# Predictions of a model fitted to DFT for materials that may not exist (not first-principles results)

According to ML-HSE06 hybrid DFT, monoclinic IrLaO12Sr5Zn4 (space group C2/c, monoclinic) has an electronic permittivity of 3.89. At the ML-r2SCAN+rVV10 with HSE06 band edges level, a film of Cu3VSe4(110) (P-43m) on ScAlN2(110) (Pmc2_1) [wurtzite (10-10)] shows a valence offset (film less substrate) of 0.83 eV. At the ML-r2SCAN meta-GGA level, orthorhombic Mn3S2Te (space group Ibam, orthorhombic) (temperature: 300) shows a mean lattice thermal conductivity with one isotope of each element at 300 K by the Boltzmann equation in r2SCAN of 2.97 W/(m K). According to ML-r2SCAN meta-GGA, hexagonal Mg3NiPd2Y3 (space group P6_3mc, hexagonal) has a plasma frequency of 3.13 eV. At the ML-r2SCAN meta-GGA level, tetragonal Al6BaNi (space group P4/mmm, tetragonal) shows a plasma frequency of 4.71 eV. According to ML-r2SCAN meta-GGA, amorphous Al2O3 covered by crystalline Sc3Zr, with 4.5 interfacial O atoms per nm² (remark: a learned potential made the glass; this method failed a lab check) has an effective work function of 3.28 eV. At the ML-r2SCAN+rVV10 level, a single Al ↔ Se site swap in monoclinic AlSe2 (space group C2/m, monoclinic) (charge: 0) shows an energy to exchange two nearby atoms of 3.56 eV. At the ML-HSE06 with spin–orbit coupling level, Ge/GaAsP (P fraction 0.1875) on Ge(110) (remark: this method failed a lab check) shows a hole barrier from the first layer into the second of 0.65 eV. At the ML-r2SCAN meta-GGA level, amorphous SiAlOxNy (Si:Al = 55:45, O:N = 71:29) (remark: a learned potential made the glass) shows a static dielectric constant of 7.16. According to ML-r2SCAN+rVV10, a stack of two TiCdSeO6 monolayers (remark: this method failed a lab check) has a work of separation of 0.443 J/m². At the ML model of a dielectric-dependent hybrid with spin–orbit coupling level, β-(Al0.75In0.25)2O3/β-(In0.25Ga0.75)2O3 on β-In0.5Ga1.5O3(−201) (remark: this method failed a lab check) shows a hole barrier from the first layer into the second of -0.36 eV. According to ML-r2SCAN+rVV10 with HSE06 band edges, P-3m1 BaMg2Sb2(0001) on P-3c1 Mg4Nb2O9(0001) has a valence offset (film less substrate) of 4.31 eV. According to an ML model of a learned potential, amorphous Y0.52Si0.43Sc0.05O1.715 has a density of 4.01 g/cm³. At the ML-r2SCAN and r2SCAN+rVV10 level, GaGeTe (space group R-3m) shows a static permittivity of 11.9. According to ML-r2SCAN+rVV10, MoS2(0001) (P6_3/mmc) grown on LaP(100) (Fm-3m) (remark: this method failed a lab check) has a work of separation of 0.48 J/m². According to ML-HSE06 with spin–orbit coupling, In0.5Ga0.5P/In0.125Ga0.875P on AlAs0.6875P0.3125(001) (remark: this method failed a lab check) has a hole barrier from the first layer into the second of -0.07 eV.